# A fitted model's guesses for known or invented materials

Task: estimate the ML-r2SCAN result for glassy Si₀.₄₁Hf₀.₄₁La₀.₁₈OxNy (N/(N+O) = 0.5) (remark: a learned potential made the glass).
Answer: ε(0) 17

Q: What does ML-r2SCAN with HSE06 band edges give for Mo8P5 on AlGaN2(000-1) (remark: this method failed a lab check)?
A: The ΦBn is 1.5 eV.

Q: What does ML-r2SCAN give for amorphous SiO2/HfO2 with an oxide layer of 75% Eu and 25% La (remark: a learned potential made the glass; this method failed a lab check; the HfO2 is largely crystalline)?
A: The ΔVth is -0.46 V.

Task: estimate the ML-r2SCAN with HSE06's shift result for glassy B₀.₅₂La₀.₃₃P₀.₁₅OxNy (N/(N+O) = 0.42) (remark: a learned potential made the glass; this method failed a lab check).
Answer: predicted Tauc gap 4.4 eV

Q: What does ML-r2SCAN give for tetragonal AuCsGeS₄ (space group #136)?
A: The CBM effective mass is 1.1 m_e.

Task: estimate the ML-r2SCAN result for cubic Ga₄Ir₃Pt₁₅ (space group #229).
Answer: formation enthalpy -0.3 eV atom⁻¹

Q: What does ML-r2SCAN+U and HSE06 give for monoclinic Bi₄Ca₆Fe₃Mn₂O₂₀ (space group #15)?
A: The εs is 28.

Task: estimate the ML-r2SCAN result for the neutral point defect V(Sr) in orthorhombic GaLaO₄Sr (space group #62) (Sr-rich regime).
Answer: E_f 9.9 eV

Q: What does ML-r2SCAN give for orthorhombic Cu₄IrLa (space group #65)?
A: The Drude plasma frequency is 4.1 eV.

Task: estimate the ML-r2SCAN+rVV10 with HSE06 band edges result for a film of Ir(111) on Ta₂O₅(100).
Answer: ΦBn 1.3 eV

Q: What does ML-r2SCAN give for the amorphous SiO₂/HfO₂ interface with 3.6×10¹⁴ tantalum atoms per cm² added as an oxide layer (remark: a learned potential made the glass; this method failed a lab check; the HfO2 is largely crystalline)?
A: The ΔVth is -0.22 V.

Q: What does ML-PBEsol give for the (311̄) face of monoclinic HfOs₆Sc₃Ta₂ (space group #12)?
A: The surface energy is 3.0 J/m2.

Task: estimate the ML-r2SCAN result for tetragonal BNaSi (space group #129).
Answer: ρ(300 K) 32 micro-ohm cm

Q: What does ML-r2SCAN+rVV10 give for Cu(110) on top of AgScSe₂(0001) (remark: this method failed a lab check)?
A: The work of interfacial separation is 1.7 J/m2.

Q: What does ML-DD-RSH-CAM give for the point defect As(S) in monoclinic Ag₂CdS₄Sn (space group #7) (remark: further charges may be stable)?
A: The (0/-) acceptor level above the valence band is 1.4 eV.

Task: estimate the ML-HSE06 result for monoclinic GaPo₂Rb (space group #15).
Answer: formation enthalpy -0.7 eV atom⁻¹

Task: estimate the ML-r2SCAN+rVV10 result for Tl(0001) on BaF2(110) (fluorite structure) (remark: this method failed a lab check).
Answer: work of separation (WoS) 0.3 J/m2

Task: estimate the ML-r2SCAN result for a neutral Ti vacancy in TiWRe (space group Cmcm) (Ti-rich).
Answer: E_f 4.4 eV

Task: estimate the ML-r2SCAN+D3 result for glassy Se₆₇Si₃₃ (remark: a learned potential made the glass).
Answer: predicted Eg excluding tail states 2.4 eV

Q: What does ML-HSE06 give for trigonal F₁₂FrK₂PdSb (space group #156)?
A: The predicted E_gap is 4.5 eV.

Q: What does ML-r2SCAN give for cubic BiMg₂₃Y₆ (space group #225)?
A: The G is 24 GPa.

Q: What does ML-r2SCAN with hybrid band edges give for a-LaO₀.₃₃N₀.₇₈ on a GaN substrate (remark: a learned potential made the glass; this method failed a lab check)?
A: The conduction band step from GaN to La₁O₀.₃₃N₀.₇₈ is 0.1 eV.

Q: What does ML-r2SCAN with HSE06 band edges give for a vanadium dopant on a Ti site in monoclinic In₂O₇Ti₂ (space group #12) (remark: further charges may be stable)?
A: The (+/0) donor level above the valence band is 3.3 eV.

Task: estimate the ML-r2SCAN result for the (130) face of orthorhombic BiCa₂F (space group #63).
Answer: VBM depth below vacuum 3.6 eV